amorphous Hf47Y30Sn23 oxide by ML-r2SCAN+rVV10 (remark: a learned potential made the glass) → density 7.6 g/cm³
amorphous P57Ir43 oxide by ML-r2SCAN with HSE06's shift (remark: a learned potential made the glass; this method failed a lab check) → predicted Tauc gap 4.0 eV
Sc5Se7 (C2/m) by ML-r2SCAN+rVV10 → predicted band gap 0.0 eV
C222_1 Y3TaO7(110)/P4_2/m PdS(001) stack by ML-r2SCAN+rVV10 with HSE06 band edges → valence offset (film less substrate) -2.0 eV